Task: estimate the ML-r2SCAN result for glassy Mg-Al-Ta-O (cation ratio Mg:Al:Ta = 49:43:8) (remark: a learned potential made the glass).
Answer: formation energy -2.98 eV/atom

Task: estimate the ML-r2SCAN result for glassy La-Y-Si-O (cation ratio La:Y:Si = 47:32:21) (remark: a learned potential made the glass).
Answer: formation energy -3.47 eV/atom

Q: What does ML-r2SCAN give for glassy Si-Al-Sr-O (cation ratio Si:Al:Sr = 66:28:6) (remark: a learned potential made the glass)?
A: The formation energy is -3.00 eV/atom.

Q: What does ML-r2SCAN give for glassy La-Al-Si-O (cation ratio La:Al:Si = 36:35:29) (remark: a learned potential made the glass)?
A: The formation energy is -3.32 eV/atom.

Q: What does ML-r2SCAN give for glassy Ge34.7Mg3O41.7N20.5 (remark: a learned potential made the glass)?
A: The formation energy is -1.59 eV/atom.

Q: What does ML-r2SCAN give for amorphous Si72Y17Ti11 oxynitride with 38% N (remark: a learned potential made the glass)?
A: The formation energy is -2.32 eV/atom.

Task: estimate the ML-r2SCAN result for glassy Sr-Si-Sc-O (cation ratio Sr:Si:Sc = 44:41:15) (remark: a learned potential made the glass).
Answer: formation energy -3.25 eV/atom

Task: estimate the ML-r2SCAN result for amorphous Si73Ti27 oxide (remark: a learned potential made the glass).
Answer: formation energy -2.94 eV/atom

Q: What does ML-r2SCAN+D3 give for glassy S-Sb-Ge (20 at.% Sb and 17 at.% Ge, balance S) (remark: a learned potential made the glass)?
A: The formation energy is -0.25 eV/atom.

Task: estimate the ML-r2SCAN result for amorphous Si90Ta10 oxide (remark: a learned potential made the glass).
Answer: formation energy -2.92 eV/atom

Task: estimate the ML-r2SCAN result for amorphous Si54Sc36Y10 oxynitride with 20% N (remark: a learned potential made the glass).
Answer: formation energy -2.87 eV/atom

Q: What does ML-r2SCAN+D3 give for glassy Se-Sb-Ge-As (22 at.% Sb, 15 at.% Ge and 13 at.% As, balance Se) (remark: a learned potential made the glass)?
A: The formation energy is -0.10 eV/atom.

Task: estimate the ML-r2SCAN+D3 result for glassy Ge-Se (43 at.% Se, balance Ge) (remark: a learned potential made the glass).
Answer: formation energy -0.07 eV/atom

Q: What does ML-r2SCAN give for glassy Si33.9Sc3.8O39.9N22.4 (remark: a learned potential made the glass)?
A: The formation energy is -2.21 eV/atom.

Q: What does ML-r2SCAN give for amorphous Si71Al29 oxynitride with 17% N (remark: a learned potential made the glass)?
A: The formation energy is -2.58 eV/atom.

Q: What does ML-r2SCAN+D3 give for glassy Te-Ge-Se (29 at.% Ge and 14 at.% Se, balance Te) (remark: a learned potential made the glass)?
A: The formation energy is 0.02 eV/atom.

Q: What does ML-r2SCAN give for amorphous Al78Si22 oxide (remark: a learned potential made the glass)?
A: The formation energy is -3.07 eV/atom.

Task: estimate the ML-r2SCAN result for glassy Si31.1Y5.9O46.6N16.4 (remark: a learned potential made the glass).
Answer: formation energy -2.48 eV/atom

Task: estimate the ML-r2SCAN result for glassy Si34.8Mg1.9La1.5O37.7N24.1 (remark: a learned potential made the glass).
Answer: formation energy -2.13 eV/atom

Task: estimate the ML-r2SCAN result for glassy Si-Al-Ta-O (cation ratio Si:Al:Ta = 82:13:5) (remark: a learned potential made the glass).
Answer: formation energy -2.93 eV/atom

Q: What does ML-r2SCAN give for glassy Ge29.8Ti4.5Al3O42N20.7 (remark: a learned potential made the glass)?
A: The formation energy is -1.71 eV/atom.

Task: estimate the ML-r2SCAN result for glassy Y-Ti-O (cation ratio Y:Ti = 80:20) (remark: a learned potential made the glass).
Answer: formation energy -3.44 eV/atom

Q: What does ML-r2SCAN+D3 give for glassy Te-As-Se (26 at.% As and 7 at.% Se, balance Te) (remark: a learned potential made the glass)?
A: The formation energy is 0.12 eV/atom.

Task: estimate the ML-r2SCAN result for amorphous As91Al9 oxynitride with 6% N (remark: a learned potential made the glass).
Answer: formation energy -1.84 eV/atom

Q: What does ML-r2SCAN give for glassy Si-Al-Sr-Mg-O (cation ratio Si:Al:Sr:Mg = 45:44:6:5) (remark: a learned potential made the glass)?
A: The formation energy is -3.04 eV/atom.

Task: estimate the ML-r2SCAN+D3 result for glassy Si-Ge-Te (29 at.% Ge and 9 at.% Te, balance Si) (remark: a learned potential made the glass).
Answer: formation energy -0.22 eV/atom

Task: estimate the ML-r2SCAN+D3 result for glassy Si-Se-Ge (32 at.% Se and 20 at.% Ge, balance Si) (remark: a learned potential made the glass).
Answer: formation energy -0.18 eV/atom

Task: estimate the ML-r2SCAN+D3 result for glassy S-Sb (32 at.% Sb, balance S) (remark: a learned potential made the glass).
Answer: formation energy -0.14 eV/atom

Task: estimate the ML-r2SCAN result for glassy Si-Sr-Sc-O (cation ratio Si:Sr:Sc = 63:21:16) (remark: a learned potential made the glass).
Answer: formation energy -3.15 eV/atom

Q: What does ML-r2SCAN+D3 give for glassy Se-Sn (15 at.% Sn, balance Se) (remark: a learned potential made the glass)?
A: The formation energy is -0.04 eV/atom.

Q: What does ML-r2SCAN+D3 give for glassy Te-Sb-As (12 at.% Sb and 6 at.% As, balance Te) (remark: a learned potential made the glass)?
A: The formation energy is 0.08 eV/atom.

Q: What does ML-r2SCAN give for glassy Ta-Sr-O (cation ratio Ta:Sr = 67:33) (remark: a learned potential made the glass)?
A: The formation energy is -3.06 eV/atom.